Neural-network predictions for real and hypothetical materials.

crystal & space group & method & remark & result \\
\hline
Ca2 Mo1 Nb1 O12 P1 Th1(1 0 0) surface & I4_1md & ML-r2SCAN meta-GGA & - & surface energy 0.63 J/m2 \\
diamond(001) with a NbAl3 overlayer & - & ML-r2SCAN with HSE06 band edges & this method failed a lab check & electron barrier 4.27 eV \\